Surrogate-model predictions

Task: estimate the ML-estimated r2SCAN result for iron migration by the vacancy mechanism in BeO in P63mc (wurtzite, on Be's site, paired with a vacancy of Be, charge -2).
Answer: rate-limiting migration barrier 2.15 eV

Task: estimate the estimated HSE06 result for a Mg atom occupying a Hf site next to an O_i interstitial in HfO2 in Pca21.
Answer: binding energy (positive if they attract) (Mg_Hf(0) + O_i(+1) → Mg_Hf–O_i(+1)) 1.76 eV

Q: What does ML-HSE06 give for the Sn_Al-Te_O pair in α-Al2O3 (remark: shallow levels aren't counted)?
A: The thermodynamic charge transition level (+3/+2) from the valence band is 1.22 eV.

Task: estimate the surrogate HSE06 result for N substituting for C paired with substitutional S on the C sublattice in 3C-SiC (remark: shallow levels aren't counted).
Answer: ε(+2/+1) measured down from the conduction band edge 0.37 eV

Q: What does ML-predicted HSE06 give for Mn on Ga's site next to interstitial F in InGaZnO4 in P2/m (an ordered alloy) (remark: shallow levels aren't counted)?
A: The E(+1/0) − E_VBM is 0.81 eV.

Q: What does estimated HSE06 give for interstitial Ni as a nearest neighbour of the In_Al substitutional defect in wurtzite AlN in P63mc (remark: shallow levels aren't counted)?
A: The charge transition level (0/-1) below the conduction band minimum is 0.22 eV.

Task: estimate the surrogate HSE06 result for the Ga_Si-La_Si complex in zinc-blende SiGe (an ordered alloy).
Answer: energy lowering upon pairing, Ga_Si(-1) + La_Si(+1) + h⁺ → Ga_Si–La_Si(+1) 0.38 eV

Q: What does surrogate r2SCAN give for the O_Si–V_Si complex in orthorhombic NiSi?
A: The long-range migration barrier is 1.74 eV.

Q: What does surrogate r2SCAN give for As_int, q = +1 in ZnO (wurtzite)?
A: The diffusion barrier is 0.86 eV.

Q: What does ML-HSE06 give for the first-neighbour pair formed by a single O atom replacing N and Na at an interstitial site in β-Si3N4 (remark: shallow levels aren't counted)?
A: The thermodynamic charge transition level (0/-2) from the valence band is 4.44 eV.

Task: estimate the ML-estimated HSE06 result for Cd on Ge's site next to interstitial N in hexagonal GeO2.
Answer: complex binding energy with E_F at the host's own trapped hole's level 0.91 eV

Task: estimate the ML-HSE06 result for C replacing an O atom beside As at an O site in α-quartz SiO2.
Answer: pair binding energy (As_O(+1) + C_O(+2) → As_O–C_O(+3)) 1.69 eV

Task: estimate the estimated r2SCAN result for Ru_int [+1] in GaN in P63mc (wurtzite).
Answer: migration enthalpy 1.24 eV

Q: What does ML-predicted HSE06 give for a complex of F on the O site and an extra, interstitial O atom in monoclinic ZrO2 in P21/c (remark: shallow levels aren't counted)?
A: The thermodynamic charge transition level (+1/-1) from the valence band is 1.95 eV.

Q: What does ML-r2SCAN give for the interstitial Mn atom in the +1 charge state in Si2N2O in Cmc21 (orthorhombic)?
A: The migration enthalpy is 0.33 eV.

Q: What does ML-estimated HSE06 give for Mo replacing an In atom next to an extra, interstitial Be atom in bixbyite In2O3 in Ia-3 (remark: shallow levels aren't counted)?
A: The +3/+2 thermodynamic level (from VBM) is 2.28 eV.

Q: What does estimated HSE06 give for Al at a site normally held by C as a nearest neighbour of an extra Cu atom between lattice sites in diamond (remark: shallow levels aren't counted)?
A: The 0/-1 thermodynamic level below the CBM is 0.53 eV.

Task: estimate the estimated HSE06 result for As on Y's site next to a vacancy of Y in cubic Y2O3 in Ia-3 (remark: shallow levels aren't counted).
Answer: E(-1/-3) − E_VBM 3.51 eV

Q: What does ML-estimated r2SCAN give for vacancy-mediated Fe diffusion in Si in Fd-3m (diamond-cubic, on Si's site, paired with a vacancy of Si, charge +3)?
A: The migration energy is 1.78 eV.

Q: What does estimated HSE06 give for Na on Ga's site next to Zn on Ga's site in beta-Ga2O3 (remark: shallow levels aren't counted)?
A: The thermodynamic -2/-3 level above the valence band is 2.15 eV.

Task: estimate the ML-estimated HSE06 result for Si on interstitial sites carrying total charge +2 in La2O3 (hexagonal).
Answer: migration barrier 1.52 eV

Q: What does surrogate HSE06 give for the 1NN complex of Y on the B sublattice with one W atom in place of a host B atom in h-BN?
A: The binding energy (positive if they attract) (W_B(0) + Y_B(0) → W_B–Y_B(0)) is 0.83 eV.

Task: estimate the surrogate HSE06 result for interstitial N diffusion in Sc2O3 in Ia-3 (bixbyite, charge +1).
Answer: kinetic barrier to long-range diffusion 1.74 eV

Q: What does estimated HSE06 give for Cu occupying one Sn site and the Al_Sn substitutional defect side by side in alpha-SnO?
A: The binding energy (positive if they attract) (Fermi level at the conduction band's bottom) is -0.14 eV.

Q: What does ML-estimated HSE06 give for C on S's site next to Li on Mo's site in 2H-MoS2?
A: The E_B (neutral) is 1.79 eV.

Q: What does estimated HSE06 give for the Br_Te-I_Te pair in zinc-blende CdTe?
A: The defect-pair binding energy for Br_Te(+1) + I_Te(+1) → Br_Te–I_Te(+2) is -0.18 eV.

Q: What does surrogate HSE06 give for interstitial Zn diffusion in InGaAs2 in P-4m2 (ordered zinc-blende, charge 0)?
A: The migration barrier is 0.59 eV.

Task: estimate the ML-HSE06 result for a complex of a Li atom at an interstitial site and a Ni interstitial in zinc-blende InP in F-43m.
Answer: Fermi-level-dependent binding energy at mid-gap 0.14 eV

Task: estimate the ML-predicted HSE06 result for the Y_Zr-V_Zr complex in HfZrO4 in Pc (an ordered alloy) (remark: shallow levels aren't counted).
Answer: E(-2/-3) − E_VBM 1.89 eV

Q: What does ML-estimated HSE06 give for an extra Li atom between lattice sites and O on the As sublattice on neighbouring sites in zinc-blende GaAs?
A: The reaction energy gain for O_As(+1) + Li_i(+1) → O_As–Li_i(+2) is -0.14 eV.

Task: estimate the estimated HSE06 result for Sr on Zn's site next to Ta on Zn's site in zinc-blende ZnTe.
Answer: fixed-charge binding energy for Sr_Zn(0) + Ta_Zn(+1) → Sr_Zn–Ta_Zn(+1) 0.1 eV

Q: What does ML-estimated HSE06 give for a nearest-neighbor pair of substitutional P on the As sublattice and Ag in place of one B atom in zinc-blende BAs (remark: shallow levels aren't counted)?
A: The ε(-1/-2) referenced to the valence band edge is 1.38 eV.